These notes report only estimates from a machine-learned model of what the named methods would give, not calculations or measurements. Some random noise has been added.

This section concerns a complex of the O monovacancy and the Ni_i defect at nearest-neighbour separation in Y2O3, whose neutral binding energy (referenced to the two isolated neutral defects, positive if pairing is favoured) in surrogate HSE06 is 2.7 eV.
As for a complex of the B_i defect and one Nb atom in an interstitial position at nearest-neighbour separation in bixbyite Sc2O3 (remark: all defects neutral), the defect-pair binding energy with surrogate HSE06 comes out at about 1.39 eV.
With exchange and correlation described by surrogate HSE06, the binding energy (separated minus paired, all defects neutral) for La on the Zn sublattice directly beside an interstitial Al atom in crystalline InGaZnO4, with Ga and Zn ordered in rows is -0.28 eV.
In this work, the pair stabilization energy (energy saved by combining two neutral defects into a neutral complex) for interstitial Fe adjacent to one Bi atom in place of a host O atom in rutile SnO2 at the surrogate HSE06 level is 0.0 eV.
Q: What is the surrogate HSE06 pair binding energy for the H interstitial with substitutional As on the O site as its nearest neighbour in α-quartz SiO2 (remark: all defects neutral)? A: about 4.2 eV.
In the surrogate HSE06 description of a complex of La on the Be sublattice and one W atom in an interstitial position at nearest-neighbour separation in wurtzite BeO, the binding energy (neutral pair relative to its separate neutral parts, positive if bound) is 0.0 eV.
Q: What is the surrogate HSE06 defect-pair binding energy for the nearest-neighbour pair of Pd occupying one Al site and interstitial Al in rhombohedral LaAlO3 (remark: all defects neutral)? A: 5.83 eV.
The surrogate HSE06 data give the neutral binding energy (referenced to the two isolated neutral defects, positive if pairing is favoured) for one Ba atom in place of a host Ga atom with the Nb_Ga substitutional defect as its nearest neighbour in GaP as about 2.33 eV.
At the surrogate HSE06 level, the binding energy (separated minus paired, all defects neutral) for a complex of substitutional As on the O site and W at a site normally held by Hf at nearest-neighbour separation in HfSiO4 is 2.2 eV.
Entry for a pair of adjacent defects in wurtzite BeO comprising substitutional Ga on the Be site and substitutional Ba on the Be site: surrogate HSE06 defect-pair binding energy (all species neutral, positive for attraction) = 0.1 eV.
Note on vanadium on the In sublattice in the first coordination shell of one Zn atom in an interstitial position in zinc-blende InP: defect-pair binding energy (all species neutral, positive for attraction) with surrogate HSE06 is 1.06 eV.
Applied to one F atom adsorbed on the sheet paired with substitutional Te on the Se site at nearest-neighbour distance in monolayer MoSe2, surrogate HSE06 gives the defect binding energy (pair and separate parts all uncharged, positive means bound) as about 1.2 eV.
Result for a single B interstitial in the first coordination shell of Mn at an interstitial site in zinc-blende ZnS (remark: all defects neutral), surrogate HSE06 level, binding energy: about 3.14 eV.
Going by surrogate HSE06, the pairwise binding energy for ZrO2 (P21/c) in which an empty Zr lattice site has captured interstitial Pt (remark: all defects neutral) should be 9.26 eV.
Going by surrogate HSE06, the complex binding energy (sum of the two neutral formation energies minus that of the neutral pair) for a complex of a vacancy left by a missing O atom and Zr on the Sn sublattice at nearest-neighbour separation in SnO2 (P42/mnm) should be 0.0 eV.
[surrogate HSE06] The pairwise binding energy for P on the C sublattice adjacent to one vanadium atom in place of a host Si atom in SiC (P63mc) (remark: all defects neutral) is 1.0 eV.
[surrogate HSE06] The binding energy (drop in energy from two distant neutral defects to one neutral pair) for the As-on-O substitution immediately neighbouring the Sn_Ti substitutional defect in TiO2 (I41/amd) is about 0.2 eV.
